compound, space group, system, theory, remark, result
Zn(HF₂)₂, Fddd, -, ML-r2SCAN, -, strongest IR peak position 2352 cm-1
Ag2ScInSe4, I-4, -, ML-r²SCAN+rVV10 and r²SCAN, -, hydrostatic charge coefficient dh (absolute value) 0.00 pC/N
MgAl₂I₈, C2/m, -, ML-r²SCAN+rVV10, -, net spin moment 0.000 Bohr magnetons per atom
Co₅BS₄, I4/m, -, ML-r2SCAN, -, interband part of Im ε(ω) at a photon energy of 1 eV 27.4
Im-3m Li(100) on Pnma TiB(001), -, -, ML-r²SCAN+rVV10, -, work function difference (Li minus TiB) -0.78 eV
Cu₂InBS₄, P2/c, at 300 K, ML-r2SCAN, -, mode-heat-capacity-weighted average anharmonic linewidth as a percentage of frequency 4.08
Sn₇Se₃S₆, P4/n, -, ML-r²SCAN+rVV10, -, DOS effective mass md* of the conduction band 0.93 m₀
CaPd₂Pr₂, P4/nmm, -, ML-r2SCAN, -, single-crystal elastic constant C11 75 GPa
ordered Ba₀.₈Sr₀.₁₂Ca₀.₀₈F₂, I4/m, -, ML-r²SCAN + SOC, -, electronic band gap at the r2SCAN+SOC level 7.14 eV
BaSrCaP₂, Cmc2₁, -, ML-r²SCAN+rVV10 and r²SCAN, -, maximum longitudinal piezoelectric strain coefficient 14.8 pC/N
PdF2-type CoF₂, -, -, ML-r²SCAN+U, -, maximum spin moment within an atomic sphere 2.67 μ_B
Si0.6875Ga0.3125/Al0.6875Ga0.3125As0.5625P0.4375 on AlAs0.3125P0.6875(001), -, -, ML-HSE06 + SOC, -, predicted energy gap of Al₀.₆₈₇₅Ga₀.₃₁₂₅As₀.₅₆₂₅P₀.₄₃₇₅ 1.87 eV
IrSbS, Pca21, -, ML-r2SCAN, -, Fröhlich coupling constant α for electrons 0.279
Pd4Pt5Ag2, C2/m, -, ML-r2SCAN, -, ħω of the lowest plasmon 23.3 eV
ScPt₅Zn₇, Cmmm, -, ML-r2SCAN, -, single-crystal elastic constant C33 228 GPa
KAg2PSe4, I-42m, -, ML-r²SCAN+rVV10 shifted to the HSE06 gap, -, refractive-index anisotropy at 589 nm 0.27
As₂Se₃, C2/m, interstitial H (Hᵢ), "ML-r²SCAN+rVV10, against HSE06's band edges", -, ionisation energy of the defect's deepest level with respect to the closer band edge 0.313 eV
Tl₂GeSe₄, P1̄, at 300 K, ML-r²SCAN+rVV10, -, percentage of lattice thermal conductivity from wave-like tunnelling 33.3
LiCdPSe4, I-4, -, ML-r2SCAN, -, valence-band density-of-states effective mass 1.76 m₀
Ti₂NbCuSe₅, Cm, -, ML-r2SCAN, -, interband part of Im ε(ω) at a photon energy of 0.75 eV 17.4
Ge₂TeO, Pmc2₁, at 300 K, ML-r²SCAN+rVV10, -, lattice thermal conductivity along the c axis 1.13 W m⁻¹ K⁻¹
Si5S6O4, C2/c, "interstitial Si, in the growth that favours it most", ML-r²SCAN with HSE06 band edges, further charges may be stable, energy of formation for net charge +1 with the electron chemical potential at the VBM 2.19 eV
InMo₄O₆, P4/mbm, -, ML-r²SCAN+U, -, spectral position of the reflectivity minimum 495 nm
Mg3Sc3Pd8Pt6, Imm2, -, ML-r2SCAN, -, density of states at the Fermi energy including spin-orbit interaction 0.445 per eV per atom
Ra₆Np₃CoRh₂O₁₈, I4̄m2, -, ML-r²SCAN+U shifted to the HSE06 gap, -, "linear absorption coefficient (direct transitions, 589 nm) 0.2 per μm"
La₂Sn₂O₅, P2/c, -, ML-r²SCAN+rVV10, -, predicted Eg (direct) 1.97 eV
Rb₃K₂TlF₆, C2/m, -, ML-r²SCAN shifted to the HSE06 gap, -, index of refraction at 589 nm 1.56
Pd₁₉NiGa₁₅, I4, -, ML-r2SCAN, -, magnitude of the spin polarisation of the Fermi-level density of states 2.6 %
ZrNbSi, P-62m, -, ML-r2SCAN, -, E-modulus 223 GPa
SrNiAsF, P4/nmm, -, ML-r2SCAN, -, single-crystal elastic constant C66 30.3 GPa
ordered SrMg₀.₅Zn₁.₅Pt₂, P4̄m2, -, ML-r2SCAN, -, single-crystal elastic constant C13 83 GPa
"ferroelectric orthorhombic ZrO₂ (100)/InSb (110), lattice match 2", -, -, ML-r²SCAN+rVV10 with HSE06 band edges, -, conduction band offset of ZrO₂ with respect to InSb 1.62 eV